{"formula": "Tl2UTi2O8", "sg": "P-1, No. 2", "xc": "ML-r²SCAN shifted to the HSE06 gap", "long-wavelength Δn": 0.07}
{"formula": "Sr2MoAs2O9", "sg": "P21/c, No. 14", "xc": "ML-r²SCAN shifted to the HSE06 gap", "long-wavelength Δn": 0.06}
{"formula": "BaBe(PO4)F", "sg": "Cc, No. 9", "xc": "ML-r²SCAN shifted to the HSE06 gap", "long-wavelength Δn": 0.011}
{"formula": "CaInVCl6", "sg": "C2, No. 5", "xc": "ML-r²SCAN+U+rVV10 shifted to the HSE06 gap", "long-wavelength Δn": 0.11}
{"formula": "SrY2Se4", "sg": "I-42d, No. 122", "xc": "ML-r²SCAN+rVV10 shifted to the HSE06 gap", "long-wavelength Δn": 0.023}
{"formula": "AsCa2ZrO6", "sg": "R3, No. 146", "xc": "ML-r²SCAN shifted to the HSE06 gap", "long-wavelength Δn": 0.03}
{"formula": "Dy2CsHO4", "sg": "P-6m2, No. 187", "xc": "ML-r²SCAN shifted to the HSE06 gap", "long-wavelength Δn": 0.03}
{"formula": "Ag2HfS3", "sg": "Cmce, No. 64", "xc": "ML-r²SCAN+rVV10 shifted to the HSE06 gap", "long-wavelength Δn": 0.15}